{"compound": "NaPt3Be2", "space_group": "P4/mmm", "method": "ML-r2SCAN", "ε_2^inter(3 eV)": 9.8}
{"compound": "TlAgCd2O4", "space_group": "P4/mmm", "method": "ML-r2SCAN", "ε_2^inter(3 eV)": 3.10}
{"compound": "CsZrGe4Ru5", "space_group": "P-62m", "method": "ML-r2SCAN", "ε_2^inter(3 eV)": 13.4}
{"compound": "MnZn2W3", "space_group": "Cmmm", "method": "ML-r2SCAN", "ε_2^inter(3 eV)": 20.9}
{"compound": "NbVIn2Rh4", "space_group": "Cm", "method": "ML-r2SCAN", "ε_2^inter(3 eV)": 22.5}
{"compound": "Rh2NiIn", "space_group": "I4/mmm", "method": "ML-r2SCAN", "ε_2^inter(3 eV)": 12.2}
{"compound": "Mo5CrGa2", "space_group": "P-4m2", "method": "ML-r2SCAN", "ε_2^inter(3 eV)": 24.4}
{"compound": "Mg6Zr6Zn3NiPt2Au6", "space_group": "P-1", "method": "ML-r2SCAN", "ε_2^inter(3 eV)": 11.9}
{"compound": "MnNiLaZn", "space_group": "P4mm", "method": "ML-r2SCAN", "ε_2^inter(3 eV)": 12.0}
{"compound": "YGa5", "space_group": "Cmmm", "method": "ML-r2SCAN", "ε_2^inter(3 eV)": 13.9}
{"compound": "HfNb2Si", "space_group": "Cmcm", "method": "ML-r2SCAN", "ε_2^inter(3 eV)": 16.4}
{"compound": "Pd2NiW", "space_group": "Fm-3m", "method": "ML-r2SCAN", "ε_2^inter(3 eV)": 20.8}
{"compound": "CaAu3Al", "space_group": "P21/m", "method": "ML-r2SCAN", "ε_2^inter(3 eV)": 5.89}
{"compound": "Ca4LaYAl6Pt8", "space_group": "P-4m2", "method": "ML-r2SCAN", "ε_2^inter(3 eV)": 7.26}
{"compound": "Be2Sn2As3O", "space_group": "C2", "method": "ML-r2SCAN", "ε_2^inter(3 eV)": 10.9}
{"compound": "SrHf5Cu11Ag", "space_group": "C2/m", "method": "ML-r2SCAN", "ε_2^inter(3 eV)": 11.7}